Machine-learning estimates, not calculations

diamond cubic Si (Fd-3m), interstitial Mn next to interstitial vanadium (V, which isn't a vacancy); ML-estimated HSE06 (remark: shallow levels aren't counted); E_CBM - E(+/0): 0.35 eV
rutile TiO2 (P42/mnm), Ba on Ti's site next to interstitial F; ML-HSE06; association energy (energy released on pairing) for Fermi level in the middle of the gap: 0.38 eV
cassiterite (tin dioxide), S–F complex (S_O–F_O); ML-HSE06 (remark: shallow levels aren't counted); E(7+/5+) - E_VBM: 0.37 eV
IGZO (InGaZnO4) (P2/m), F–Mg complex (F_i–Mg_Ga), long-range-ordered alloy; ML-HSE06 (remark: shallow levels aren't counted); E(−/2−) - E_VBM: 1.45 eV
bixbyite In2O3 (Ia-3), Be on In's site next to interstitial F; ML-HSE06 (remark: shallow levels aren't counted); E_CBM - E(0/−): 1.23 eV
beta-gallium oxide, Cl–Al complex (Cl_i–Al_Ga); ML-predicted HSE06; association energy (energy released on pairing) for neutral pair from neutral constituents: 0.15 eV
zinc telluride (ZnTe), Na–W complex (Na_i–W_Zn); surrogate HSE06 (remark: shallow levels aren't counted); E(2+/+) - E_VBM: 0.57 eV
zinc oxide (ZnO), diffusion of interstitial Ti, q=+4; estimated r2SCAN; migration barrier: 1.42 eV
GeO2 (P42/mnm), Fe migration by the interstitial mechanism, rutile, charge 0; ML-HSE06; migration barrier: 0.36 eV
sapphire (alumina), C–Ba complex (C_Al–Ba_Al); ML-estimated HSE06 (remark: shallow levels aren't counted); E(0/−) - E_VBM: 5.16 eV
4H-silicon carbide (P63mc), S–Ga complex (S_Si–Ga_Si); ML-predicted HSE06 (remark: shallow levels aren't counted); E(0/−) - E_VBM: 2.75 eV
platinum (Pt), diffusion of Pt-site Ga via Pt vacancies; estimated r2SCAN; migration barrier: 1.19 eV
cubic Y2O3 (Ia-3), Ti on Y's site next to interstitial vanadium (V, which isn't a vacancy); surrogate HSE06 (remark: shallow levels aren't counted); E(0/−) - E_VBM: 5.01 eV
MgO (Fm-3m), Li on Mg's site next to Se on O's site; ML-estimated HSE06 (remark: shallow levels aren't counted); E(2+/+) - E_VBM: 0.8 eV
quartz (silica) (P3221), interstitial vanadium atom paired with a Mg atom occupying a Si lattice site; estimated HSE06; association energy (energy released on pairing) for Fermi level in the middle of the gap: 3.14 eV
molybdenite (molybdenum disulfide) (P63/mmc), vacancy–Nb complex (V_S–Nb_Mo); estimated HSE06; association energy (energy released on pairing) for Nb_Mo′ + V_S^× -> (Nb_Mo-V_S)′: 0.06 eV
monoclinic hafnium oxide (P21/c), N–Sn complex (N_i–Sn_Hf); surrogate HSE06 (remark: shallow levels aren't counted); E_CBM - E(2+/+): 3.65 eV
gallium nitride (GaN), Cr–Cl complex (Cr_i–Cl_i); estimated HSE06 (remark: shallow levels aren't counted); E(+/0) - E_VBM: 2.45 eV
orthorhombic yttrium fluoride (Pnma), diffusion of interstitial Sn, q=0; ML-HSE06; migration barrier: 0.66 eV
cubic boron arsenide, Al–Al complex (Al_B–Al_B); ML-predicted HSE06; association energy (energy released on pairing) for Fermi level at the conduction band minimum: -0.14 eV
HfSiO4 (I41/amd), Br on O's site next to interstitial C; ML-estimated HSE06; association energy (energy released on pairing) for Br_O′ + C_i′′ -> (Br_O-C_i)′′′: 0.53 eV
HZO (HfZrO4) (Pc), Hf–F complex (Hf_Zr–F_O), long-range-ordered alloy; estimated HSE06 (remark: shallow levels aren't counted); E(2−/3−) - E_VBM: 5.39 eV
germanium (Ge), F–C complex (F_i–C_i); ML-estimated HSE06 (remark: shallow levels aren't counted); E(0/−) - E_VBM: 0.47 eV
cubic scandium oxide, Y–Ti complex (Y_Sc–Ti_Sc); surrogate HSE06; association energy (energy released on pairing) for Ti_Sc^• + Y_Sc^× -> (Ti_Sc-Y_Sc)^•: 0.13 eV